Sc on Mg's site in Mg3Al2Si3O12 [Ia-3d] was studied in ML-r2SCAN with HSE06 band edges (remark: further charges may be stable), where its transition level ε(+/0) measured from the VBM equals 5.95 eV. Within ML-HSE06, Ni incorporated on the Ca sublattice in Ca2 O3 Sr1 [P-3m1, #164] (remark: further charges may be stable) is found to have a transition level ε(+/0) measured from the VBM of 0.64 eV. Within ML-DD-RSH-CAM, Al incorporated on the Zn sublattice in ordered Mg<sub>0.75</sub>Zn<sub>0.25</sub>O [Pmmm, #47] (remark: further charges may be stable) is found to have a transition level ε(+/0) measured from the VBM of 6.66 eV. Within ML-r2SCAN with HSE06 band edges, S on As's site in AgGa3As2Te2 [P-4m2] (remark: further charges may be stable) is found to have a transition level ε(+/0) measured from the VBM of 0.71 eV. Within ML-DD-RSH-CAM, Ca incorporated on the Sc sublattice in Cs2 O7 Sc4 [P2<sub>1</sub>/c, #14] (remark: further charges may be stable) is found to have a transition level ε(+/0) measured from the VBM of 1.21 eV. Pr incorporated on the Ge sublattice in Ga2 Ge14 S7 Sn1 Te8 [P-62m, #189] was studied in ML-HSE06 (remark: further charges may be stable; 4f levels left out), where its transition level ε(+/0) measured from the VBM equals 0.75 eV. Within ML-DD-RSH-CAM, Pd in an interstitial position in F2 H1 K1 [I4/mcm, #140] (remark: further charges may be stable) is found to have a transition level ε(+/0) measured from the VBM of 8.07 eV. A S-on-Bi antisite in Bi1 Cu1 Pd1 S3 [P2<sub>1</sub>2<sub>1</sub>2<sub>1</sub>, #19] was studied in ML-HSE06 (remark: further charges may be stable), where its transition level ε(+/0) measured from the VBM equals 0.48 eV.